Learned estimates of DFT results for possibly hypothetical materials

Calculations on lithium replacing calcium in SrCaMgBr₆ (P-31c, trigonal) with ML-r²SCAN+rVV10 with HSE06 band edges (remark: further charges may be stable) yield a transition level above valence band (+1/0) of 0.7 eV.
With ML-r²SCAN+rVV10, we obtain for Ge-As-S glass (35 at.% As and 19 at.% S, balance Ge) (remark: a learned potential made the glass) a Young's modulus of 45 GPa.
Calculations on Zr₃Ta₈TiN₈ (I4/m, tetragonal) with ML-DFT (r2SCAN) yield a shear modulus of 141 GPa.
Calculations on LaY₂ScSe₄ (P2/m, monoclinic) with ML-DFT (r2SCAN) yield a plasma frequency of 5.3 eV.
Calculations on the (110) surface of Sr7AcFe14Si15 (P422) with ML-DFT (r2SCAN) yield a surface energy of 1.2 J/m².
With ML-r²SCAN+U, we obtain for a (0001)-oriented surface of BeNiAl₄O₈ (R-3m, rhombohedral) (from the bulk band edges) an ionization potential of 5.7 eV.
Calculations on the (110) surface of La3B2Zn4 (Immm) with an ML model of the study of adsorption in HSE06+D4 (starting from r²SCAN's structures) yield an adsorption energy of O by HSE06+D4 of -2.5 eV.
Calculations on CrTaS₄ (P2/m, monoclinic) with ML-hybrid DFT (HSE06) yield a predicted band gap of 0.3 eV.